monoclinic RbGdSiS4 in P2_1, no. 4 was studied in ML-HSE06 hybrid DFT, where its electronic contribution to the dielectric constant equals 4.17.

Within ML-r2SCAN meta-GGA, a dilute solid solution of silver in bcc W is found to have a heat of solution ΔH_sol from the pure element of 2.68 eV.

Within ML-r2SCAN meta-GGA, the rhombohedral ScHf2Zr (11-20) surface in R3m, no. 160 is found to have a surface energy σ of 1.72 J/m2.

the monoclinic OsIrGeP7 (1 0 1) surface in P2_1, no. 4 was studied in ML-r2SCAN meta-GGA, where its surface energy σ equals 1.42 J/m2.

hexagonal SrCu4WAuC7 in P-6m2, no. 187 was studied in ML-r2SCAN meta-GGA, where its plasma frequency equals 3.49 eV.

Within ML-r²SCAN and r²SCAN+rVV10, monoclinic Ra2P2S6 in P2_1/c, no. 14 is found to have a static dielectric constant ε_0 of 8.4.

amorphous B63Ta25Ti12 oxide was studied in ML-r²SCAN with HSE06's shift (remark: a learned potential made the glass; this method failed a lab check), where its predicted Tauc-plot optical bandgap equals 4.69 eV.

trigonal Li2CaBi2 in P-3m1, no. 164 was studied in ML-r2SCAN meta-GGA, where its plasma frequency equals 3.90 eV.